Estimates only: a machine-learned model predicted what each named method would give, and no value below is a calculation or measurement. Some random noise has been added.

Based on ML-predicted HSE06, the binding energy Eb for neutral pair from neutral constituents (positive if bound) for F on Ge's site next to Na on Si's site in zinc-blende SiGe (F-43m, an ordered alloy) is estimated at 3.31 eV.
At the ML-predicted HSE06 level, the pair binding energy (neutral charge states, negative if unbound) for a single arsenic atom replacing S and an extra hafnium atom on the monolayer in adjacent positions in the MoS$_{2}$ monolayer lattice is 0.87 eV.
System: fluorine at the oxygen position adjacent to phosphorus at the silicon position in orthorhombic Si2N2O (disilicon dinitride oxide) (No. 36); functional: ML-predicted HSE06; pairing energy for neutral pair from neutral constituents (energy released on pairing): 1.3 eV.
Entry for Y_{Ge}–Zr_{i} in zincblende Si0.5Ge0.5 (an ordered alloy): ML-predicted HSE06 binding energy (positive if they attract) (between neutral defects) = 2.3 eV.
Question: For carbon occupying one Ge site located at the Ge(111)/CoSi$_{2}$ boundary (remark: an idealized interface), what is the segregation energy (minimum dopant energy over interface sites minus its energy within the semiconductor) in ML-predicted r2SCAN? Answer: about 1.05 eV.
In the ML-predicted HSE06 description of Be on Al's site next to N on As's site in zinc-blende AlAs (F-43m), the binding energy of the complex (energy released on pairing) for neutral pair from neutral constituents is 0.3 eV.
The ML-predicted r2SCAN prediction for the work of separation of the RuAl(110)-on-MgAl$_{2}$O$_{4}$(001) (spinel type) interface carrying 1.2e15 carbon atoms per square centimetre (remark: not checked against measurements) is about 0.03 J/m².
Entry for an extra nickel atom between lattice sites placed at the Ru (hcp)-on-SiGe(001) interface (remark: an idealized interface): ML-predicted r2SCAN segregation energy (dopant energy at the best interface site minus that inside the semiconductor) = -1.3 eV.
For the relaxed work of separation (impurity left on the energetically preferred surface) for Cu(111)/AlF$_{3}$(01$\bar{1}$2) (rhombohedral trifluoride type) with 1/3 ML of chlorine between film and substrate (remark: this method failed a lab check: a work of adhesion's change between two substrates), the ML-predicted r²SCAN+rVV10 value is 0.6 J/m².
This section concerns a pair made of O substituting for Se and Hf substituting for W in 2H-WSe₂ (P6₃/mmc), whose pairing energy (positive = bound) for neutral defects in ML-predicted HSE06 is 0.4 eV.
Within the ML-predicted r²SCAN+rVV10 approximation, the relaxed film-substrate work of separation for AgMg(110) in contact with ZrO$_{2}$(111) (baddeleyite structure) across an interface containing fluorine at 2.0 atoms per nm² (remark: this method failed a lab check: a work of adhesion's change between two substrates) takes the value 1.1 J/m².
